A machine-learned model estimated all of the following values to approximate the stated functional; they are not calculations or measurements. Some random noise has been added.

ML-predicted HSE06 pairwise binding energy for the nearest-neighbour pair of a single Y atom replacing Ge and B substituting for Ge in SiGe (F-43m) (remark: all defects neutral): 0.91 eV.
ML-predicted r2SCAN best-site segregation energy for the Cr (bcc)/SiGe(110) interface with the Sc interstitial (remark: an idealized interface): -2.18 eV.
With ML-predicted HSE06, the defect-pair binding energy (all species neutral, positive for attraction) for the Sc_i defect and the Te_Se substitutional defect on neighbouring sites in ZnSe (F-43m) is 0.6 eV.
The table lists the ML-predicted HSE06 binding energy (energy released when two neutral defects form a neutral pair) for a defect pair in 3C-SiC with F substituting for C next to an interstitial C atom as about 4.3 eV.
Note on the complex formed when one Co atom in an interstitial position joins the vacancy-centred GeV cluster in Si: sequential binding energy (energy with which the preformed neutral cluster holds one further neutral interstitial) with ML-predicted HSE06 is 4.2 eV.
The entry for Li at a site normally held by Zr immediately neighbouring the Br-on-O substitution in Hf0.5Zr0.5O2 in hafnia's polar orthorhombic form, with Hf and Zr in alternate (001) planes records the ML-predicted HSE06 pair binding energy (neutral charge states, negative if unbound) as about 6.60 eV.
Within ML-predicted r2SCAN+rVV10, the impurity-modified work of separation for the Tl(0001)/NbB(111) (CrB structure) interface with 1/4 ML of C (remark: this method has passed no lab check, and failed one on pairs that react) comes to 1.6 J/m2.
For TiB on Si(110) with Pt at an interstitial site at the interface (remark: an idealized interface), we find the ML-predicted r2SCAN segregation energy (minimum dopant energy over interface sites minus its energy within the semiconductor) to be -1.51 eV.
What does ML-predicted HSE06 give for the defect-pair binding energy (all species neutral, positive for attraction) of an interstitial Ag atom next to an interstitial Sc atom in GaP? 0.5 eV.
Applied to the Al interstitial held at the vacancy-dopant cluster GaV in silicon, ML-predicted HSE06 gives the interstitial detachment energy (cost of moving the added interstitial far from the cluster, all species neutral) as 5.3 eV.
Estimated trapping energy (energy released when the neutral cluster binds one more neutral interstitial) for an extra Na atom between lattice sites held at the dopant-decorated vacancy Ga2V in germanium (ML-predicted HSE06): 1.48 eV.
Modelling GaSb (F-43m) containing the Nb_Ga substitutional defect and the V_Ga defect as nearest neighbours with ML-predicted HSE06, one finds that the defect binding energy (pair and separate parts all uncharged, positive means bound) is 0.9 eV.
The ML-predicted r2SCAN value of the interfacial dopant segregation energy for interstitial Ni located at the Si(001)/Pd2As boundary (remark: an idealized interface) is -1.0 eV.
Q: What is the ML-predicted r2SCAN segregation energy (negative when the best interface site is more stable than a site inside the semiconductor) for an extra Ru atom between lattice sites at an interface site in the Tl/SiGe(110) stack (remark: an idealized interface)? A: -1.25 eV.
Note that the ML-predicted HSE06 complex binding energy (sum of the two neutral formation energies minus that of the neutral pair) for an interstitial Pd atom and Cr at an interstitial site on neighbouring sites in rutile GeO2 is 1.63 eV.
For the ScP (relaxed from COD 2310238)/Si(001) interface with one Cl atom in an interstitial position (remark: an idealized interface), ML-predicted r2SCAN gives the bulk-to-interface segregation energy as about -4.5 eV.
The ML-predicted HSE06 value of the interstitial detachment energy (cost of moving the added interstitial far from the cluster, all species neutral) for silicon containing a single Ru interstitial attached to a vacancy decorated with four Sb on adjacent substitutional sites is 1.2 eV.
The entry for the BaSi/Si(001) interface with the Zn_Si substitutional defect (remark: an idealized interface) records the ML-predicted r2SCAN segregation energy (dopant energy at the best interface site minus that inside the semiconductor) as -2.0 eV.
